Calculated results with some random noise added

[approximate hybrid DFT (HSE06)] baddeleyite (zirconia), chlorine substituting for oxygen neighboring a fluorine interstitial (remark: F_i can rearrange into a lower defect): binding energy (positive if they attract) (Cl_O(+1) + F_i(-1) → Cl_O–F_i(0)) = 0.96 eV
[approximate hybrid DFT (HSE06)] cubic yttrium oxide [Ia-3, cubic], aluminum substituting for yttrium neighboring the oxygen vacancy: binding energy (positive if they attract) (Al_Y(-1) + v_O(-1) → Al_Y–v_O(-2)) = 0.72 eV
[approximate hybrid DFT (HSE06)] beta-silicon nitride, phosphorus substituting for silicon neighboring titanium substituting for silicon: binding energy (positive if they attract) (between neutral defects) = 1.8 eV
[approximate hybrid DFT (HSE06)] aluminum nitride, zirconium substituting for aluminum neighboring a hydrogen interstitial: transition level below conduction band (0/-1) = -0.13 eV